Estimates, from a fitted model

Columns: ML-estimated band gap [eV]; ML-estimated characteristic Debye temperature [K]; ML-estimated melting point [K]; ML-estimated coefficient of thermal conductivity [W/(cm K)]
Ba₃LaSb₃S₁₂ | 2.2, 218, 1151, 0.0071
NaNd0.2Pr0.8Te2 | 1.9, 187, 1472, 0.012
Zn₂OS | 3.0, 367, 1780, 0.09
Ca₂ZnO₂Cl₂ (No. 139) | 4.2, 383, 1371, 0.029
Sr₃Ca₃SiW₆O₂₆ | 4.3, 340, 1673, 0.023
Sm6Ni(GeO7)2 | 4.0, 413, 2102, 0.017
EuHgSiSe4 | 2.2, 177, 1142, 0.0078
Pb₀.₄₇Cu₀.₅₃O | 1.2, 239, 1260, 0.031
Rb2PtBr6 | 1.8, 124, 797, 0.0065
KB₃O₅ | 6.9, 451, 970, 0.039
BiOCl₀.₆₄Br₀.₃₆ | 3.0, 188, 926, 0.009
PrMgAsO | 2.0, 362, 2001, 0.041
Al₀.₁₁In₁.₈₉Se₃ | 1.8, 183, 1152, 0.010
V₅Cu₁₁Se₄S₂₂ | 1.1, 271, 998, 0.024
MgVSe2.62S0.38 | 0.70, 249, 1278, 0.010
CsP₂Se₁₀B₃ | 2.5, 169, 802, 0.013
LaLuSe₃ | 1.5, 223, 1821, 0.012
Sr₀.₉₃K₀.₀₇Cu₂O₂ | 3.3, 289, 1517, 0.014
Cu₃P₄H₂₀C₄N₂O₁₂ | 3.4, 373, 582, 0.017
Al₂Tl₃Sn₂S₁₁ | 2.1, 192, 906, 0.0077
FeSe3 | 0.9, 277, 949, 0.026
Gd2VZnO6 | 1.7, 407, 1915, 0.024
GeNd₆NiSe₁₅Si₂ | 1.6, 238, 1471, 0.0077
NaSb₀.₉₇As₀.₀₃ | 0.8, 185, 739, 0.010
Ba₀.₀₄Ni₀.₀₁AlTe₃ | 1.1, 167, 931, 0.008
Ti₂C₆SO₆ | 2.7, 330, 876, 0.033
GdCuHgSe3 | 1.4, 178, 1238, 0.0067
ZrCdSe₃ | 1.3, 206, 1332, 0.012
LiMgVS₄ (No. 63) | 1.5, 325, 1073, 0.016
BiInS₅Sr₂ | 2.1, 241, 1312, 0.008
Hg0.96Eu0.04I2 | 2.5, 90.6, 589, 0.0052
Tl₂PtBr₄ | 1.7, 107, 648, 0.0050